Task: estimate the ML-r2SCAN meta-GGA result for CaBa$_2$ [#12].
Answer: plasma frequency 1.5 eV

Task: estimate the ML-r2SCAN meta-GGA result for Sn$_{15}$V$_2$Si$_2$ [#166].
Answer: plasma frequency 2.5 eV

Q: What does ML-r2SCAN meta-GGA give for La3Co4In2 [C2/m]?
A: The plasma frequency is 2.0 eV.

Task: estimate the ML-r2SCAN meta-GGA result for Ga$_2$Zn$_2$La$_3$ [#71].
Answer: plasma frequency 2.5 eV

Task: estimate the ML-r2SCAN meta-GGA result for CuZrSiP [#129].
Answer: plasma frequency 3.2 eV

Q: What does ML-r2SCAN meta-GGA give for PdNiTi$_2$ [#25]?
A: The plasma frequency is 3.6 eV.

Q: What does ML-r2SCAN meta-GGA give for NiPd$_2$YGe [#107]?
A: The plasma frequency is 4.4 eV.

Task: estimate the ML-r2SCAN meta-GGA result for Au$_2$Ni$_4$Cu$_4$In$_2$Zr [#166].
Answer: plasma frequency 4.2 eV

Task: estimate the ML-r2SCAN meta-GGA result for Ba3In2Ge3 [Cmcm].
Answer: plasma frequency 1.2 eV

Q: What does ML-r2SCAN meta-GGA give for AgGe$_3$Te$_4$ [#6]?
A: The plasma frequency is 3.3 eV.

Task: estimate the ML-r2SCAN meta-GGA result for NiTa$_6$Si$_2$ [#216].
Answer: plasma frequency 1.8 eV

Task: estimate the ML-r2SCAN meta-GGA result for Sr$_3$Ca$_2$B$_5$Sn [#187].
Answer: plasma frequency 2.5 eV